Estimates, from a fitted model

For each compound: ML-estimated Debye θ [K]; ML-estimated mean atomic volume [Å³/atom]
Ni0.016Sb2Nb4Pd0.184Si: 330 18.67
GdGa6: 280 19.33
LaMn4Au12: 190 17.67
Lu3Ir: 170 24.3
Co0.1Cr0.9B: 880 8.55
As7.94P0.06S8.1: 170 25.3
AlBa3NiO6: 330 15.33
Mo4Re2Se8: 220 20.2
CoSb2Au: 220 19.76
PPdSb: 310 19.70
SrMg2As2: 350 25.0
Cu1.7Ag0.3ZnSnS4: 300 20.4
CuMnCoPt: 310 13.17
K2Nb3As3: 240 23.8
In0.97La0.03: 140 26.4
YTa [Im-3m]: 210 24.1
Mg3Te0.01As1.3432P0.1492O0.4975: 420 18.57
SiSnPt5: 260 15.56
ZrPt0.1Ir0.9Sb [No. 216]: 290 20.5
LaY2Ir3: 220 20.8
LaBiS2Se: 210 26.6
Li9Si4: 550 15.62
V2CuRe: 350 13.60
Nb19.9Ta0.5Fe5.7Si3.9: 420 16.02
Hf2Ga6Fe: 330 16.34
In2Na5S4Se4V: 200 25.0
HoCoN2: 430 12.06
GdMg2Ni9: 370 13.43
NdTiB2: 500 14.48
CeC3: 360 14.29
Sc4As6Pd7: 260 16.57
TbHf2Pd2: 190 20.6